According to ML-r²SCAN+rVV10, trigonal AgScSe2 (10-10) with a C15 MgCu2 (111) overlayer (remark: this method failed a lab check) has a work per unit area to separate the interface into two free surfaces of 1.68 J m-2.
At the ML-r²SCAN+rVV10 level, Fm-3m LiF(100) on I-42d CuInS2(101) (remark: this method failed a lab check) shows a work per unit area to separate the interface into two free surfaces of 0.21 J m-2.
At the ML-r²SCAN+rVV10 level, cubic CdS (100) with a cubic TaC (100) overlayer (remark: this method failed a lab check) shows a work per unit area to separate the interface into two free surfaces of 1.01 J m-2.
At the ML-r²SCAN+rVV10 level, α-CdP2 (010) with an orthorhombic Y3GaO6 (110) overlayer, fit 3 (remark: this method failed a lab check) shows a work per unit area to separate the interface into two free surfaces of 0.84 J m-2.
According to ML-r²SCAN+rVV10, Pm-3m YPt3(111) on C2/m P2Te3(001) (remark: this method failed a lab check) has a work per unit area to separate the interface into two free surfaces of 2.01 J m-2.
According to ML-r²SCAN+rVV10, I41/amd YSi2(001) on P21/m ZrSe3(001) (remark: this method failed a lab check) has a work per unit area to separate the interface into two free surfaces of 0.58 J m-2.
At the ML-r²SCAN+rVV10 level, orthorhombic SrHfO3 (001) with an antifluorite Li2O (111) overlayer (remark: this method failed a lab check) shows a work per unit area to separate the interface into two free surfaces of 0.86 J m-2.
At the ML-r²SCAN+rVV10 level, cubic RbHgF3 (100) with a tetragonal MgF2 (100) overlayer (remark: this method failed a lab check) shows a work per unit area to separate the interface into two free surfaces of 0.75 J m-2.
According to ML-r²SCAN+rVV10, wolframite InNbO4 (010) with a bcc Ta (110) overlayer (remark: this method failed a lab check) has a work per unit area to separate the interface into two free surfaces of 2.93 J m-2.
At the ML-r²SCAN+rVV10 level, cubic Si (100) with a tetragonal CuAlS2 (110) overlayer (remark: this method failed a lab check) shows a work per unit area to separate the interface into two free surfaces of 1.14 J m-2.
According to ML-r²SCAN+rVV10, cubic CoAl (110) with a cubic Mo3Si (110) overlayer (remark: this method failed a lab check) has a work per unit area to separate the interface into two free surfaces of 4.48 J m-2.
According to ML-r²SCAN+rVV10, hexagonal LaSeF (10-10) with a monoclinic NdSe2 (100) overlayer (remark: this method failed a lab check) has a work per unit area to separate the interface into two free surfaces of 0.65 J m-2.
At the ML-r²SCAN+rVV10 level, orthorhombic Sc2Se3 (001) with a tetragonal WSi2 (001) overlayer (remark: this method failed a lab check) shows a work per unit area to separate the interface into two free surfaces of 1.07 J m-2.
According to ML-r²SCAN+rVV10, hexagonal Ru (10-11) with a hexagonal Co (0001) overlayer (remark: this method failed a lab check) has a work per unit area to separate the interface into two free surfaces of 5.27 J m-2.
At the ML-r²SCAN+rVV10 level, SiC (110) [F-43m] with a monoclinic NbSb2 (20-1) overlayer (remark: this method failed a lab check) shows a work per unit area to separate the interface into two free surfaces of 1.78 J m-2.
According to ML-r²SCAN+rVV10, rock-salt NiO (100) with a bcc Mo (110) overlayer (remark: this method failed a lab check) has a work per unit area to separate the interface into two free surfaces of 2.60 J m-2.
At the ML-r²SCAN+rVV10 level, orthorhombic Ir2Si (010) with a tetragonal SnO2 (101) overlayer (remark: this method failed a lab check) shows a work per unit area to separate the interface into two free surfaces of 2.50 J m-2.
According to ML-r²SCAN+rVV10, tetragonal SrHCl (001) with a fcc Rh (111) overlayer (remark: this method failed a lab check) has a work per unit area to separate the interface into two free surfaces of 0.68 J m-2.
At the ML-r²SCAN+rVV10 level, cubic Cu3NbS4 (110) with a rhombohedral CuGaO2 (01-12) overlayer (remark: this method failed a lab check) shows a work per unit area to separate the interface into two free surfaces of 0.80 J m-2.
At the ML-r²SCAN+rVV10 level, rhombohedral CdCl2 (0001) with a cubic PtSn2 (111) overlayer (remark: this method failed a lab check) shows a work per unit area to separate the interface into two free surfaces of 0.23 J m-2.
According to ML-r²SCAN+rVV10, tetragonal Ca4As2O (001) with a tetragonal NbPd3 (001) overlayer (remark: this method failed a lab check) has a work per unit area to separate the interface into two free surfaces of 1.71 J m-2.
According to ML-r²SCAN+rVV10, InAlO3 (11-20) [P63/mmc] with an orthorhombic GeSe (100) overlayer (remark: this method failed a lab check) has a work per unit area to separate the interface into two free surfaces of 0.89 J m-2.
According to ML-r²SCAN+rVV10, trigonal BiPO4 (10-10) with a cubic MgTe2 (110) overlayer (remark: this method failed a lab check) has a work per unit area to separate the interface into two free surfaces of 0.80 J m-2.
According to ML-r²SCAN+rVV10, cubic TbHg (100) with a fcc Au (111) overlayer (remark: this method failed a lab check) has a work per unit area to separate the interface into two free surfaces of 3.55 J m-2.